Output of a DFT surrogate for possibly hypothetical materials (not simulated directly):

SiMgO$_{x}$N$_{y}$ glass (Si:Mg = 65:35, O:N = 20:80); ML-r2SCAN with HSE06's shift (remark: a learned potential made the glass; this method failed a lab check); predicted Tauc gap: 4.6 eV